These calculated values have been blurred a little, so none is exact.

For P$_{i}$ diffusion in β-Ga$_{2}$O$_{3}$ (3+ charge state), the upper bound for the barrier height of long-range 3-D migration expected from approximate DFT-r2SCAN is 2.52 eV.
In the case of Ti migration by the interstitial mechanism in HfO2 (Pca21, polar orthorhombic, charge +2, unpaired electrons: 2) (remark: r2SCAN's barrier changed by +0.40 eV from the smaller supercell to the larger, so it may not be converged in the cell's size; If the spin changes on the way, to 0 unpaired electrons, the barrier in r2SCAN could be as low as 2.57 eV), the upper bound for the barrier height of long-range 3-D migration from approximate DFT-r2SCAN is about 3.43 eV.
Approximate DFT-r2SCAN | Ta migration by the interstitial mechanism in GaN (P63mc, wurtzite, charge +3) (remark: In r2SCAN a form with the displaced host atom further from the guest, or the host further rearranged, lies up to 0.2 eV below the lowest compact form) | upper bound for the barrier height of long-range 3-D migration | about 1.7 eV
For oxygen-vacancy-assisted migration of oxygen-site carbon in wurtzite BeO (2- charge state) (remark: At the highest saddle the closed shell isn't the lowest electronic state), the upper bound for the barrier height of long-range 3-D migration at the approximate DFT-r2SCAN level of theory is 6.4 eV.
